Rough figures, taken from calculations and perturbed at random

When the Sc_Ga-F_i pair in wurtzite GaN in P63mc is calculated with approximate HSE06 (remark: Sc_Ga–F_i(+1) can rearrange into a lower defect; Sc_Ga–F_i can rearrange into a lower defect; the host may rearrange around Sc_Ga–F_i(+1)), the +1/-1 charge-state transition energy above the VBM is 0.66 eV.
We ran approximate HSE06 on a B vacancy next to a missing N atom in c-BN and found that its transition level above valence band (+2/+1) is 1.26 eV.
We ran approximate HSE06 on a complex of Cl substituting for C and substitutional N on the C sublattice in 4H-SiC and found that its +1/0 thermodynamic level (from VBM) is 2.31 eV.
When C substituting for O adjacent to Zr substituting for Hf in HfO2 in Pca21 is calculated with approximate HSE06 (remark: the host may rearrange around C_O–Zr_Hf(+4); C_O–Zr_Hf(+4) may not be converged), the +4/+3 thermodynamic level (from VBM) is 2.96 eV.
When a nearest-neighbor pair of Y in place of one Hf atom and a F atom occupying an O site in hafnon, HfSiO4 is calculated with approximate HSE06, the transition level for +1/0 relative to the VBM is -0.21 eV.
When a complex of a vacant oxygen site and a H_i interstitial in rutile GeO2 in P42/mnm is calculated with approximate HSE06 (remark: the atom fills the vacancy), the +3/+1 thermodynamic level (from VBM) is 1.51 eV.
When the La_Zr substitutional defect and a single F atom replacing O side by side in zircon, ZrSiO4 is calculated with approximate HSE06, the transition level above valence band (+1/0) is 0.27 eV.
We ran approximate HSE06 on the 1NN complex of one Zr atom in place of a host Al atom with the C_O substitutional defect in alpha-Al2O3 in R-3c (remark: C_O–Zr_Al(-2) is lower with its parts further apart; C_O–Zr_Al(-2) has rearranged away from the named sites; the host may rearrange around C_O–Zr_Al(-2)) and found that its ε(-1/-2) above the valence band maximum is 7.32 eV.
When Li on the Zn sublattice directly beside N occupying one O site in InGaZnO4 in P2/m (an ordered alloy) is calculated with approximate HSE06 (remark: Li_Zn–N_O(+4) has rearranged away from the named sites; Li_Zn–N_O(+4) may not be converged), the +4/+3 ionization level above the VBM is 0.72 eV.
We ran approximate HSE06 on Li on Mg's site in rock-salt MgO and found that its (0/-1) level measured from the valence band maximum is 0.46 eV.
When S replacing an O atom next to Zn replacing a Ga atom in beta-Ga2O3 is calculated with approximate HSE06, the +3/+1 charge-state transition energy above the VBM is 2.27 eV.
When Au occupying one Si site immediately neighbouring P at a site normally held by Si in Si-I is calculated with approximate HSE06, the position of the +1/0 level above the VBM is 0.4 eV.
When substitutional Ga on the Hf sublattice in Hf0.5Zr0.5O2 in hafnia's polar orthorhombic form, with Hf and Zr in alternate (001) planes is calculated with approximate HSE06, the position of the 0/-1 level above the VBM is 1.15 eV.
When the nearest-neighbour pair of H at an interstitial site and Y at a site normally held by Ca in cubic CaF2 is calculated with approximate HSE06 (remark: Y_Ca–H_i(+2) is lower with its parts further apart), the position of the +2/0 level above the VBM is 5.61 eV.
We ran approximate HSE06 on Sn in place of one C atom beside P replacing a C atom in C in Fd-3m (remark: P_C–Sn_C(-1) may not be converged) and found that its transition level above valence band (+1/-1) is 4.19 eV.